Values estimated by a neural network for possibly hypothetical materials (not simulated directly)

| formula | symmetry | theory | result |
|---|---|---|---|
| Cs2CaPbAs2O8 | P-4 | ML-GW (G0W0 from r2SCAN) | predicted electronic band gap 6.2 eV |
| Nb3Co5As2O20(01-1) surface | P-1 | ML-r²SCAN | hydrogen adsorption energy calculated with the r²SCAN functional -1.8 eV |